formula & symmetry & system & functional & remark & result \\
\hline
amorphous Ti0.51S0.3Mg0.19 & - & - & ML-r2SCAN+rVV10 & a learned potential made the glass & formation energy per atom (E_form) -0.79 eV atom⁻¹ \\
ThTiO4 & I4_1/amd & - & ML-r²SCAN & - & effective mass of a hole (m*_h) 2.25 mₑ \\
amorphous Li40Nb33Al27 oxynitride with 33% N & - & - & ML-r2SCAN with HSE06's shift & a learned potential made the glass; this method failed a lab check & estimated Tauc bandgap E_g 3.59 eV \\
monolayer GaSe on Ru(11-20) & - & - & ML-r2SCAN+rVV10 & - & work per unit area to rigidly separate the interface 1.56 J/m² \\
amorphous La0.63Al0.26Zr0.11Ox & - & - & ML-r2SCAN+rVV10 & a learned potential made the glass & formation energy per atom (E_form) -3.61 eV atom⁻¹ \\
ZrAl3 (001) (I4/mmm) grown on TiO (20-1) (C2/m) & - & - & ML-r2SCAN+rVV10 & this method failed a lab check & work of separation per unit area 2.33 J/m² \\
Ag6Sn3Hg3Te4Se2S6 & P21/c & Sb on Sn's site & ML-DD-RSH-CAM & further charges may be stable & (0/-1) CTL above the VBM 1.03 eV \\
TiCoBi & F-43m & - & ML-r2SCAN+rVV10 & - & shear modulus 64 GPa \\
SrSi/AlGaN2 (10-10) Schottky contact & - & - & ML-r2SCAN with HSE06 band edges & this method failed a lab check & electron barrier height 1.55 eV \\
F-43m AlSb(110) on P42/mmc NiS(001), fit 2 & - & - & ML-r2SCAN+rVV10 with HSE06 band edges & - & ΔE_v (film relative to the substrate) 0.65 eV \\
WSe2 & P63/mmc & Nb on W's site, in the growth that favours it most & ML-r2SCAN+rVV10 with HSE06 band edges & further charges may be stable & formation energy (E_F = E_g/2) -0.42 eV \\
V3B2/H-terminated diamond (110) Schottky contact & - & - & ML-r2SCAN with HSE06 band edges & this method failed a lab check & electron barrier height 4.81 eV \\